formula & theory & remark & VBM of the first layer relative to the second layer [eV] \\
\hline
Hg$_{0.25}$Zn$_{0.6875}$Cd$_{0.0625}$S$_{0.5}$Se$_{0.5}$–In$_{0.6875}$Ga$_{0.3125}$As$_{0.5}$P$_{0.5}$ heterointerface (substrate: InAs$_{0.625}$P$_{0.375}$(001)) & ML-HSE06+SOC & this method failed a lab check & -0.48 \\